Every entry in this file is a machine-learned estimate of what the listed functional would return, not a calculated or measured result. Some random noise has been added.

System: Nb(110) on Si-ended X1 oxyorthosilicate-type La2SiO5(010) with 6.5e14 atoms/cm² of C trapped beneath the film (remark: this method failed a lab check: a work of adhesion's change between two substrates); functional: ML-estimated r2SCAN+rVV10; separation energy per unit area (after relaxation, impurity kept on the side that minimizes the energy): 1.43 J/m2.
For a system consisting of a layer of NiAl(110) on a substrate of rock salt-type TiC(110) with H impurities at 8.8e14 cm⁻² sandwiched between them (remark: not checked against measurements), the ML-estimated r2SCAN relaxed separation work (lower of the values for leaving the impurity on the film or on the substrate) is about 1.7 J/m2.
The predicted pair binding energy (energy of the isolated neutral defects minus that of the neutral pair) for a pair of adjacent defects in silicon comprising Ta at an interstitial site and an extra Cu atom between lattice sites, using ML-estimated HSE06, is 1.0 eV.
In ML-estimated r2SCAN, the relaxed adhesion energy (work per area to split the interface, minimized over which surface keeps the impurity) associated with an overlayer of NiAl(110) on VB(101) (CrB structure) with 1.0e15 Ti atoms per square centimetre at the buried interface (remark: not checked against measurements) is 3.1 J/m².
